Machine-learning estimates, not calculations

Task: estimate the ML-HSE06 result for a La_Ga substitution beside Be at a Ga site in monoclinic Ga2O3.
Answer: binding energy of the neutral pair 0.61 eV

Task: estimate the ML-HSE06 result for a vacant Al site beside Cd on the Al site in zinc-blende AlAs (F-43m) (remark: shallow levels aren't counted).
Answer: transition level above valence band (-3/-4) 1.97 eV

Task: estimate the surrogate HSE06 result for interstitial Li in the first coordination shell of the La-on-Al substitution in θ-Al2O3.
Answer: binding energy (positive if they attract) (Fermi level at the conduction band's bottom) 0.77 eV

Q: What does estimated HSE06 give for one H atom in an interstitial position paired with Hf substituting for Mg at nearest-neighbour distance in MgO (Fm-3m) (remark: shallow levels aren't counted)?
A: The transition level above valence band (+1/0) is 5.91 eV.

Task: estimate the ML-predicted r2SCAN result for W on the C site paired with a C vacancy in TiC (rock-salt).
Answer: diffusion barrier 4.36 eV

Q: What does estimated HSE06 give for a complex of a Ge atom occupying a Si site and a Na interstitial in β-Si3N4 (P63/m) (remark: shallow levels aren't counted)?
A: The ε(-1/-3) referenced to the valence band edge is 5.74 eV.

Q: What does ML-estimated HSE06 give for the first-neighbour pair formed by W substituting for Zr and substitutional As on the Zr site in baddeleyite (ZrO2)?
A: The pair binding energy for a Fermi level at mid-gap is 0.2 eV.

Q: What does surrogate r2SCAN give for Au_Si + V_Si complex, q = -1 in SiC (P63mc) (4H)?
A: The long-range migration barrier is 4.19 eV.

Task: estimate the surrogate HSE06 result for Mn atom at an interstitial site in the +3 charge state in LaAlO3 (rhombohedral).
Answer: migration barrier 1.43 eV

Task: estimate the ML-estimated r2SCAN result for interstitial As diffusion in CaF2 (Fm-3m) (fluorite-type, charge -1).
Answer: migration barrier 0.73 eV

Q: What does ML-predicted HSE06 give for the 0 state of interstitial Cu atoms in HfO2 (monoclinic)?
A: The rate-limiting migration barrier is 1.99 eV.

Q: What does ML-HSE06 give for the Fe_In-Sb_Ga complex in In0.5Ga0.5As, with In and Ga in alternate (001) planes (the real alloy is mostly random)?
A: The binding energy for E_F pinned at the conduction band's bottom is 0.55 eV.

Q: What does ML-estimated r2SCAN give for W_int in charge state +4 in bixbyite In2O3?
A: The migration enthalpy is 1.69 eV.

Task: estimate the ML-estimated HSE06 result for C on O's site next to interstitial Li in HfZrO4 (Pc) (an ordered alloy).
Answer: association energy for C_O(-2) + Li_i(-1) → C_O–Li_i(-3) 0.14 eV

Q: What does ML-predicted HSE06 give for the complex formed by the vanadium interstitial and the iron interstitial in elemental silicon-I (remark: shallow levels aren't counted)?
A: The transition level above valence band (+1/0) is 0.89 eV.

Q: What does estimated HSE06 give for Ga on the As site beside F at an As site in ZB GaAs (remark: shallow levels aren't counted)?
A: The location of ε(+1/0) above the valence band edge is 0.24 eV.

Task: estimate the ML-predicted HSE06 result for the Sc-on-Zn substitution as a nearest neighbour of the F-on-O substitution in zincite (ZnO).
Answer: pair binding energy (F_O(+1) + Sc_Zn(+1) → F_O–Sc_Zn(+2)) -0.66 eV

Q: What does surrogate HSE06 give for the S_N-Ti_B pair in zinc-blende BN (remark: shallow levels aren't counted)?
A: The transition level above valence band (+2/+1) is 2.56 eV.

Q: What does ML-HSE06 give for Si occupying one N site as a nearest neighbour of the Zn_Al substitutional defect in wurtzite AlN (remark: shallow levels aren't counted)?
A: The E(+1/0) − E_VBM is 1.93 eV.

Task: estimate the ML-predicted r2SCAN result for Ti migration by the interstitial mechanism in HfSiO4 (I41/amd) (zircon-type, charge +1).
Answer: migration barrier 0.68 eV

Task: estimate the ML-estimated HSE06 result for the W_Zn-Na_i pair in zinc-blende ZnSe (remark: shallow levels aren't counted).
Answer: ε(+3/+2) − E_V 0.67 eV

Q: What does ML-estimated HSE06 give for the nearest-neighbour configuration of one Zn atom in place of a host Sc atom and Ta at a site normally held by Sc in bixbyite Sc2O3?
A: The binding energy associated with Ta_Sc(+2) + Zn_Sc(+1) → Ta_Sc–Zn_Sc(+3) is -0.13 eV.

Task: estimate the surrogate HSE06 result for the nearest-neighbour pair of O at an interstitial site and substitutional Fe on the Ga site in wurtzite GaN (P63mc).
Answer: defect-pair binding energy for Fe_Ga(0) + O_i(-2) → Fe_Ga–O_i(-2) 0.42 eV

Task: estimate the estimated HSE06 result for the nearest-neighbour pair of Ge at a site normally held by Mo and substitutional Sn on the Mo site in bulk 2H-MoS2.
Answer: binding energy of the complex formed via Ge_Mo(0) + Sn_Mo(-1) → Ge_Mo–Sn_Mo(-1) 0.21 eV

Q: What does ML-HSE06 give for a complex of an interstitial Li atom and one Mg atom in place of a host Ga atom at nearest-neighbour separation in InGaZnO4 (P2/m) (an ordered alloy)?
A: The complex binding energy, Mg_Ga(0) + Li_i(+1) → Mg_Ga–Li_i(+1) is 0.13 eV.

Q: What does ML-r2SCAN give for vacancy-mediated chlorine diffusion in Nb (Im-3m) (bcc, on Nb's site, paired with a vacancy of Nb)?
A: The migration barrier is 1.13 eV.

Task: estimate the ML-HSE06 result for the B_Ge-Ge_i pair in zinc-blende SiGe (F-43m) (an ordered alloy) (remark: shallow levels aren't counted).
Answer: thermodynamic +1/-1 level above the valence band 0.84 eV

Q: What does ML-HSE06 give for the 1NN complex of one Al atom in place of a host Si atom with the Ag-on-Si substitution in alpha-quartz SiO2?
A: The stabilization energy of the pair in Ag_Si(-1) + Al_Si(-1) → Ag_Si–Al_Si(-2) is 0 eV.

Task: estimate the estimated r2SCAN result for Zr_int with charge +2 in GaSb (F-43m) (zinc-blende).
Answer: migration barrier 1.58 eV

Q: What does ML-estimated HSE06 give for a single N interstitial directly beside Si substituting for Ge in Ge-I?
A: The binding energy of the pair in charge state -1 is 0.54 eV.

Q: What does ML-estimated DFT (r2SCAN) give for interstitial vanadium diffusion in zinc-blende indium phosphide (F-43m, #216) (+3 charge state)?
A: The migration barrier is 1.41 eV.

Task: estimate the ML-HSE06 result for the nearest-neighbour configuration of substitutional P on the O site and the O_i defect in rutile SnO2 (P42/mnm).
Answer: complex binding energy for total charge +4 3.45 eV